Provenance: each value below was estimated by a machine-learned model emulating the named method, and none was calculated or measured. Some random noise has been added.

If you need the pairing energy (positive if bound) for neutral defects for a pair made of a substitutional Sr atom and a Ti interstitial (Sr_Si–Tiᵢ) in diamond cubic Si, estimated HSE06 gives 2.52 eV.
The short answer is that the estimated HSE06 binding energy (positive if they attract) (between neutral defects) for Mnᵢ-O_Ge in germanium is about 2.67 eV.
For the binding energy (neutral pair from neutral constituents, positive means attraction) for interstitial Al next to interstitial Au in zinc-blende GaSb (F-43m), the estimated HSE06 value is about 0.4 eV.
System: the Mo_{Ge}–F_{Ge} center in Ge; functional: estimated HSE06; pairing energy (energy cost of separating the pair) for neutral pair from neutral constituents: about 1.8 eV.
With estimated r²SCAN, the minimum segregation energy (interface minus semiconductor interior, at the most favourable site) for the Lu (hcp)/Si (100) interface with an extra manganese atom between lattice sites (remark: an idealized interface) is about -2.4 eV.
This section concerns Pt (111) on Pt-ended PtCoO₂ (0001) (delafossite type) with fluorine at 0.14 monolayer coverage trapped beneath the film (remark: this method has passed no lab check, and failed one on pairs that react), whose relaxed work of separation (impurity left on the energetically preferred surface) in estimated r²SCAN+rVV10 is about 3.7 J m⁻².
The estimated HSE06 prediction for the pair stabilization energy (energy saved by combining two neutral defects into a neutral complex) of a pair of adjacent defects in single-layer WSe₂ comprising the tungsten adatom and the palladium adatom is 1.68 eV.
